Machine-learning estimates, not calculations

Task: estimate the ML-estimated r2SCAN+rVV10 result for Cu3Au-type NbIr3(100) grown on hexagonal MoS2(0001) (remark: this method failed a lab check: work of separation).
Answer: work of separation W_sep 1.91 J m⁻²

Task: estimate the ML-estimated r2SCAN+rVV10 result for cubic LaPt2(110) grown on cubic ZnTe(110) (remark: this method failed a lab check: work of separation).
Answer: work of separation W_sep 1.37 J m⁻²

Q: What does ML-estimated r2SCAN+rVV10 give for face-centered cubic Pt(111) grown on tetragonal VNi3(001)?
A: The work of separation W_sep is 5.84 J m⁻².

Task: estimate the ML-estimated r2SCAN+rVV10 result for Rh(001) on CaSnO3(001) (orthorhombic perovskite structure) (remark: this method failed a lab check: a work of adhesion's change between two substrates).
Answer: work of separation W_sep 2.29 J m⁻²

Q: What does ML-estimated r2SCAN+rVV10 give for Im-3m Fe(110) on I-42d CuGaSe2(110) (remark: this method failed a lab check: work of separation)?
A: The work of separation W_sep is 1.82 J m⁻².

Task: estimate the ML-estimated r2SCAN+rVV10 result for I-4 Ni3P(110) on F-43m ScPtSb(110) (remark: this method failed a lab check: work of separation).
Answer: work of separation W_sep 2.18 J m⁻²

Task: estimate the ML-estimated r2SCAN+rVV10 result for NiAl(110) bonded to Sr-terminated orthorhombic perovskite-type SrSnO3(010) (remark: this method failed a lab check: a work of adhesion's change between two substrates).
Answer: work of separation W_sep 1.13 J m⁻²

Task: estimate the ML-estimated r2SCAN+rVV10 result for orthorhombic SiS2(100) grown on orthorhombic Si2N2O(100).
Answer: work of separation W_sep 1.07 J m⁻²

Task: estimate the ML-estimated r2SCAN+rVV10 result for hexagonal LiO(0001) grown on cubic NaF(100).
Answer: work of separation W_sep 0.74 J m⁻²

Task: estimate the ML-estimated r2SCAN+rVV10 result for body-centered cubic Na(111) grown on SiO2(101) [P41212] (remark: this method failed a lab check: work of separation).
Answer: work of separation W_sep 2.6 J m⁻²

Task: estimate the ML-estimated r2SCAN+rVV10 result for cubic YSe(100) grown on face-centered cubic Au(110).
Answer: work of separation W_sep 2 J m⁻²

Q: What does ML-estimated r2SCAN+rVV10 give for B1 KF(100) grown on cubic NaBr(100)?
A: The work of separation W_sep is 0.24 J m⁻².